Machine-learning estimates for possibly hypothetical materials:

ML-r²SCAN+rVV10 predicts that amorphous Nb67Si33 oxide (remark: a learned potential made the glass) has a density (d) of 3.5 g/cc.
ML-r²SCAN predicts that non-crystalline cobalt-scandium-boron-phosphorus (39 at.% Co, 15 at.% Sc, 14 at.% B and 32 at.% P) (remark: a learned potential made the glass) has a density (d) of 5.5 g/cc.
ML-r²SCAN+rVV10 gives non-crystalline Zr33.4Ca9.4O19.5N37.8 (remark: a learned potential made the glass) a density (d) of 4.9 g/cc.
ML-r²SCAN+rVV10 gives amorphous As29Ge7Te64 (remark: a learned potential made the glass) a density (d) of 5.4 g/cc.
ML-r²SCAN+rVV10 gives non-crystalline Ge-Si-Al-Mg-O (cation ratio Ge:Si:Al:Mg = 34:30:26:10) (remark: a learned potential made the glass) a density (d) of 3.2 g/cc.
ML-r²SCAN+rVV10 gives amorphous Sn52Si29In19 oxide (remark: a learned potential made the glass) a density (d) of 5.4 g/cc.
ML-r²SCAN+rVV10 predicts that non-crystalline (Mg0.88Ba0.12)O (remark: a learned potential made the glass) has a density (d) of 3.4 g/cc.
ML-r²SCAN+rVV10 predicts that non-crystalline Ti-Ga-Ge-O (cation ratio Ti:Ga:Ge = 53:39:8) (remark: a learned potential made the glass) has a density (d) of 4.4 g/cc.